Estimates from a network trained on simulations for known or invented materials (not calculations)

With ML-r²SCAN, we obtain for InGa3Al intermetallic [No. 12] an imaginary part of the interband dielectric function at 0.75 eV of 129.
With ML-r²SCAN, we obtain for YTe5Zn2 [Immm] an imaginary part of the interband dielectric function at 0.75 eV of 12.1.
Calculations on Ba6IrCu intermetallic [No. 148] with ML-r²SCAN yield an imaginary part of the interband dielectric function at 0.75 eV of 28.9.
With ML-r²SCAN, we obtain for silver indium antimonide (AgInSb) [No. 12] an imaginary part of the interband dielectric function at 0.75 eV of 35.2.
Calculations on Ag2Mg intermetallic [No. 69] with ML-r²SCAN yield an imaginary part of the interband dielectric function at 0.75 eV of 23.1.
Calculations on Ta2PFe3 [R-3m] with ML-r²SCAN yield an imaginary part of the interband dielectric function at 0.75 eV of 58.
With ML-r²SCAN, we obtain for SrMg10Bi [Pmmm] an imaginary part of the interband dielectric function at 0.75 eV of 66.
With ML-r²SCAN, we obtain for ScPtGa2 [Cmcm] an imaginary part of the interband dielectric function at 0.75 eV of 25.8.
With ML-r²SCAN, we obtain for iron gallium germanide (Fe3GaGe) [No. 59] an imaginary part of the interband dielectric function at 0.75 eV of 40.5.
With ML-r²SCAN, we obtain for La4Ag3Sn [I4/mmm] an imaginary part of the interband dielectric function at 0.75 eV of 39.2.
With ML-r²SCAN, we obtain for Pd2Au4Bi3 intermetallic [No. 12] an imaginary part of the interband dielectric function at 0.75 eV of 58.
With ML-r²SCAN, we obtain for Al2Ga3Ru intermetallic [No. 166] an imaginary part of the interband dielectric function at 0.75 eV of 27.4.
Calculations on Au3Te2S2 [No. 8] with ML-r²SCAN yield an imaginary part of the interband dielectric function at 0.75 eV of 9.8.
Calculations on palladium aluminum oxide (PdAlO2) [No. 166] with ML-r²SCAN yield an imaginary part of the interband dielectric function at 0.75 eV of 4.09.
With ML-r²SCAN, we obtain for Ba3YSn12 intermetallic [No. 123] an imaginary part of the interband dielectric function at 0.75 eV of 92.
With ML-r²SCAN, we obtain for MgPaCo9Ni3Mo [No. 107] an imaginary part of the interband dielectric function at 0.75 eV of 66.
Calculations on Lu4Ga3Pd3Pb [P-3m1] with ML-r²SCAN yield an imaginary part of the interband dielectric function at 0.75 eV of 45.9.
With ML-r²SCAN, we obtain for Pt3P2Se [P-3m1] an imaginary part of the interband dielectric function at 0.75 eV of 43.4.
With ML-r²SCAN, we obtain for CaZn2Ta5 intermetallic [No. 71] an imaginary part of the interband dielectric function at 0.75 eV of 44.6.
Calculations on Sc2Pd6Sn intermetallic [No. 166] with ML-r²SCAN yield an imaginary part of the interband dielectric function at 0.75 eV of 36.8.
With ML-r²SCAN, we obtain for Ca3Sc3Ga12Fe2Pd2Pt6 [No. 1] an imaginary part of the interband dielectric function at 0.75 eV of 47.9.
Calculations on Zr6RuIr intermetallic [No. 139] with ML-r²SCAN yield an imaginary part of the interband dielectric function at 0.75 eV of 57.
With ML-r²SCAN, we obtain for YNiBC [P4/nmm] an imaginary part of the interband dielectric function at 0.75 eV of 17.7.
Calculations on Rh5BiAl2 intermetallic [No. 55] with ML-r²SCAN yield an imaginary part of the interband dielectric function at 0.75 eV of 47.1.